Calculated results with some random noise added

Task: estimate the approximate HSE06 result for the Zn–vacancy pair moving on the Cd sublattice in cadmium telluride in F-43m (zinc-blende, 2- charge state).
Answer: energy barrier for three-dimensional migration 1.44 eV

Task: estimate the approximate HSE06 result for the Li(Al)–Sc(Al) complex in wurtzite aluminum nitride in P63mc.
Answer: binding energy Eb (energy released on pairing) for Li(Al)[−2] + Sc(Al)[0] ⇌ (Li(Al)–Sc(Al))[−2] -0.11 eV

Q: What does approximate HSE06 give for the F(O)–H(i) complex in α-aluminum oxide?
A: The binding energy Eb (energy released on pairing) for EF = Ev + Eg/2 is 0.15 eV.

Task: estimate the approximate HSE06 result for the Sn(Si)–Ni(i) complex in diamond cubic silicon (remark: Sn_Si–Ni_i(0) is lower with its parts further apart).
Answer: (0/+1) defect level above the top of the valence band 0.22 eV

Q: What does approximate HSE06 give for the S(N)–S(N) complex in hexagonal gallium nitride?
A: The binding energy Eb (energy released on pairing) for neutral pair from neutral constituents is -0.47 eV.

Q: What does approximate HSE06 give for the Al(Hf)–N(O) complex in monoclinic hafnia in P21/c?
A: The (+2/+3) defect level above the top of the valence band is 1.48 eV.

Q: What does approximate HSE06 give for Ga on In's site next to a vacancy of In in bixbyite In2O3 in Ia-3 (remark: the host may rearrange around Ga_In–v_In(+1); the host may rearrange around v_In(+1))?
A: The binding energy Eb (energy released on pairing) for Ga(In)[0] + v(In)[+1] ⇌ (Ga(In)–v(In))[+1] is 0.58 eV.

Task: estimate the approximate HSE06 result for the La(Hf)–Ta(Hf) complex in ordered Hf0.5Zr0.5O2 in Pc (modeled as an ordered alloy) (remark: some electrons of La_Hf–Ta_Hf(-4) may be the host's own; some electrons of La_Hf–Ta_Hf(-5) may be the host's own; La_Hf–Ta_Hf(-5) may not be converged).
Answer: (−5/−4) defect level below the bottom of the conduction band 0.23 eV

Task: estimate the approximate HSE06 result for the C(N)–v(N) complex in β-silicon nitride.
Answer: acceptor ionization energy (−1/0) 3.67 eV

Task: estimate the approximate HSE06 result for the Cl(Te)–Cl(Te) complex in zinc telluride in F-43m (remark: the host may rearrange around Cl_Te–Cl_Te(0)).
Answer: binding energy Eb (energy released on pairing) for neutral pair from neutral constituents 1.47 eV

Task: estimate the approximate r2SCAN result for Li(i) diffusion in zirconium silicate in I41/amd (zircon-type, 1+ charge state).
Answer: migration energy (Em) parallel to [0 0 1] 0.31 eV

Task: estimate the approximate HSE06 result for the La(Hf)–La(Hf) complex in zircon-type hafnium silicate.
Answer: binding energy Eb (energy released on pairing) for La(Hf)[−1] + La(Hf)[0] ⇌ (La(Hf)–La(Hf))[−1] 0.11 eV

Task: estimate the approximate HSE06 result for the Sc(Zr)–Si(Zr) complex in monoclinic zirconium dioxide.
Answer: (−1/0) defect level below the bottom of the conduction band 4.48 eV

Q: What does approximate HSE06 give for C on Si's site next to interstitial C in 4H-SiC in P63mc?
A: The (−1/0) defect level below the bottom of the conduction band is 0.93 eV.

Task: estimate the approximate HSE06 result for the v(C)–v(C) complex in carbon in Fd-3m.
Answer: binding energy Eb (energy released on pairing) for v(C)[0] + v(C)[+1] ⇌ (v(C)–v(C))[+1] 4.08 eV

Task: estimate the approximate HSE06 result for the Si(Ge)–v(Ge) complex in α-quartz germania (remark: Si_Ge–v_Ge(0) has rearranged away from the named sites; the host may rearrange around Si_Ge–v_Ge(0); the host may rearrange around Si_Ge–v_Ge(-2); Si_Ge–v_Ge can rearrange into a lower defect).
Answer: (−2/0) defect level above the top of the valence band 3.41 eV

Q: What does approximate HSE06 give for H(i) diffusion in boron nitride in P63/mmc (hexagonal, 1- charge state)?
A: The Em in the (0 0 1) plane is 0.04 eV.

Q: What does approximate HSE06 give for the Cd(Ga)–N(P) complex in zinc blende gallium phosphide?
A: The binding energy Eb (energy released on pairing) for neutral pair from neutral constituents is 0.19 eV.

Task: estimate the approximate HSE06 result for Hf on Si's site next to interstitial O in α-quartz SiO2 in P3221 (remark: Hf_Si–O_i(+1) is lower with its parts further apart).
Answer: (+1/+2) defect level below the bottom of the conduction band 6 eV